Output of a DFT surrogate for materials that may not exist (not calculations):

With ML-r²SCAN+rVV10 with HSE06 band edges, we obtain for trigonal calcium magnesium nitride (10-11) on top of tetragonal Ag2BaGeS4(100) a band offset VBM(film) − VBM(substrate) of 0.56 eV.